{"compound": "CrFe3Rh4", "space_group": "P4/mmm", "system": "Fe and Cr on each other's sites, charge: 0", "method": "ML-DFT (r2SCAN)", "site-exchange energy for two neighboring atoms [eV]": 0.00}
{"compound": "amorphous Ta65Si19B16 oxide", "method": "ML-r2SCAN+rVV10", "remark": "a learned potential made the glass", "E_form [eV per atom]": -2.93}